Surrogate-model predictions for possibly hypothetical materials (not simulated directly)

[ML-r2SCAN] Y2GeO4S (space group No. 57): C12 = 82 GPa
[ML-r2SCAN] Sc2FeZnC (space group No. 123): C12 = 28 GPa
[ML-r²SCAN+rVV10] Sm3In4BiSb (space group P42/n): C12 = 43 GPa
[ML-r2SCAN] AsSc2Ag4Sn4 (space group P-3m1): C12 = 62 GPa
[ML-r2SCAN] Tm6Ta5Ga4Ru2Rh4 (space group P-3m1): C12 = 108 GPa
[ML-r²SCAN+U] MnNbCrO6 (space group P42nm): C12 = 205 GPa
[ML-r2SCAN] ZrZn4Ni10Rh2W (space group C2/m): C12 = 159 GPa
[ML-r2SCAN] Ca4Ni4Si (space group No. 12): C12 = 42 GPa
[ML-r2SCAN] Ta2Zn6Ir5Pt2Rh (space group No. 11): C12 = 159 GPa
[ML-r2SCAN] Ru3Ag2Ni (space group P-3m1): C12 = 139 GPa
[ML-r²SCAN+U] ZnAlVO4 (space group No. 25): C12 = 124 GPa
[ML-r2SCAN] NbCoCu2Ag2O7 (space group No. 186): C12 = 109 GPa
[ML-r²SCAN+rVV10 and r²SCAN] Sr2ScInTe5 (space group No. 193): C12 = 25 GPa
[ML-r2SCAN] La9Mg10Cu6RuPt3 (space group No. 189): C12 = 45 GPa
[ML-r2SCAN] Ti10Li6P (space group No. 162): C12 = 45 GPa
[ML-r2SCAN] KIn2F7 (space group No. 71): C12 = 35 GPa